These calculated values have been blurred a little, so none is exact.

The approximate r2SCAN (VASP, unrelaxed, k points: 3) number for the E_seg relative to the bulk of P for Si in plane 5 (site 3, with 4 Si as neighbours) at a contact of amorphous Ti0.50(Si,Ge)0.50 on Si0.5Ge0.5, wide sample 4 is about -0.5 eV.
The table lists the approximate r2SCAN (Ansatz, on VASP's structure, k points: 4, spin orbit: False) E_seg relative to the bulk for B for Si in plane 3 (site 2, with 4 Si as neighbours) at a contact of amorphous Hf0.50Si0.50 on Si, sample 1 as -0.41 eV.
Evaluating the E_seg relative to the bulk for the boron impurity occupying silicon site 1 in plane 3, surrounded by 4 Si, at an amorphous Ti0.50Si0.50 contact on silicon (sample 22) with approximate r2SCAN (Ansatz, unrelaxed) gives -0.27 eV.
System: silicon contacted by amorphous Ti0.50Si0.50 (wide sample 7) with S in place of Si at site 1 of plane 3 (4 neighboring Si atoms); functional: approximate HSE06+SOC; E_seg relative to the bulk: about -1.98 eV.
Based on approximate r2SCAN (VASP, relaxed, k points: 4, spin orbit: False), the E_seg relative to the bulk for Sb for Si in plane 2 (site 1, with 4 Si as neighbours) at a contact of amorphous Pt0.50Si0.50 on Si, sample 4 is estimated at about -1.0 eV.
The approximate r2SCAN (VASP, relaxed, spin orbit: False) prediction for the E_seg relative to the bulk of Sb_Ge in plane 2 of a-Ti0.50(Si,Ge)0.50/Si0.5Ge0.5 contact sample 15 (site 4, neighbours: 4 Ge) is -0.73 eV.
This section concerns the P_Si point defect in layer 1 of Si0.5Ge0.5/a-Ni0.50(Si,Ge)0.50 interface sample 3 (site 3, coordination environment: 3 Ni, 2 Ge, 1 Si), whose E_seg relative to the bulk in approximate HSE06+SOC is -1.17 eV.
For Se replacing Si in atomic layer 2 of the interface between amorphous Ti0.50(Si,Ge)0.50 and Si0.5Ge0.5 (site 1, coordinated to 2 Ge and 2 Si, wide sample 4), the E_seg relative to the bulk at the approximate r2SCAN (VASP, relaxed) level of theory is about -1.2 eV.
Based on approximate HSE06+SOC, the E_seg relative to the bulk for the indium impurity occupying silicon site 1 in plane 5, surrounded by 4 Si, at an amorphous Ti0.50Si0.50 contact on silicon (sample 10) is estimated at about -0.34 eV.
